Source of all values: a machine-learned model estimating the named method's output, not calculations or measurements. Some random noise has been added.

Within ML-predicted HSE06, the total binding energy (fully separated minus clustered, neutral charge states throughout) for a vacancy decorated with one Te and one N on adjacent substitutional sites in silicon comes to 5.7 eV.
Using ML-predicted r2SCAN, we find that the best-site segregation energy for substitutional C at the junction of ScP (relaxed from COD 2310238) and Si(001) (remark: an idealized interface) is about 0.6 eV.
Note that the ML-predicted r2SCAN segregation energy (minimum dopant energy over interface sites minus its energy within the semiconductor) for the Yb3Ge5 (AlB2 type with ordered vacancies)/Ge(001) heterointerface hosting an interstitial Pt atom (remark: an idealized interface) is -3.7 eV.
The ML-predicted r2SCAN+rVV10 number for the interfacial work of separation (both surfaces relaxed, impurity retained by the one that binds it more strongly) of the Cu(001)/baddeleyite-type HfO2(-111) stack with 6.9 Zr atoms per square nanometre between the layers (remark: this method failed a lab check: a work of adhesion's change between two substrates) is 2.2 J/m2.
Evaluating the segregation energy (dopant energy at the best interface site minus that inside the semiconductor) for a substitutional As atom at an interface site in the RhSi/SiGe(001) stack (remark: an idealized interface) with ML-predicted r2SCAN gives -0.8 eV.
Applied to the Zn_i defect and Se on the O sublattice on neighbouring sites in ZrSiO4 (I41/amd), ML-predicted HSE06 gives the neutral-state binding energy as -0.14 eV.
For the first-neighbour pair formed by an interstitial N atom and the Cd_Zn substitutional defect in ZnO (P63mc), the pair dissociation energy (energy needed to split the neutral pair into isolated neutral defects) expected from ML-predicted HSE06 is 0.36 eV.
If ML-predicted HSE06 is used for a vacant O site in orthorhombic Si2N2O after capturing the W interstitial (remark: all defects neutral), the resulting binding energy is 3.2 eV.
For a vacancy with one Te and two Zn on neighbouring lattice sites in Ge, ML-predicted HSE06 gives the cluster binding energy (isolated neutral vacancy and dopants minus the neutral cluster) as 4.5 eV.
[ML-predicted HSE06] The association energy (energy released on pairing, with all species neutral) for the Cu_i defect and a single Sr atom replacing Ce in adjacent positions in the CeO2 lattice is 3.1 eV.
The ML-predicted r2SCAN+rVV10 impurity-modified work of separation for Ir(001)/IrO2(101) (rutile structure) with Cl at 0.20 monolayer coverage between film and substrate (remark: this method has passed no lab check, and failed one on pairs that react) is about 1.58 J/m2.
The ML-predicted r2SCAN result for the segregation energy per atom (most stable interface position minus a position inside the semiconductor) of the W_i defect at the interface between LaIr5 and Si(111) (remark: an idealized interface) is about -1.7 eV.
For the Fe3Si (D03)/Si(111) interface with substitutional Sb on the Si site (remark: an idealized interface), the bulk-to-interface transfer energy (dopant energy at the best interface site minus that in the semiconductor) at the ML-predicted r2SCAN level of theory is -0.98 eV.
For the Ag(111)/ReB2(11-20) (rhenium diboride structure) stack with N at a dose of 1.3e15 cm^-2 between the layers (remark: this method has passed no lab check, and failed one on pairs that react), we find the ML-predicted r2SCAN+rVV10 relaxed work of separation (cost per unit area of detaching the film, with the impurity on the more favourable face) to be about 1.0 J/m2.
In the ML-predicted r2SCAN description of the Re(0001)/YVO4(100) (zircon structure) interface after the addition of 1/4 ML of C (remark: not checked against measurements), the work of separation (relaxed separated slabs minus the joined interface, per unit area, with the impurity on its preferred side) is 0.9 J/m2.
Checked the ML-predicted HSE06 binding energy for a pair of adjacent defects in GaSb (F-43m) comprising a single Be atom replacing Ga and substitutional Cr on the Ga site (remark: all defects neutral) and got 0.47 eV.
The ML-predicted r2SCAN+rVV10 value of the impurity-modified work of separation for a film of Cd(0001) on TiO2-ended BaTiO3(001) (cubic perovskite structure) with 5.3e14 Cr atoms per square centimetre at the interface (remark: this method failed a lab check: a work of adhesion's change between two substrates) is 1.6 J/m2.
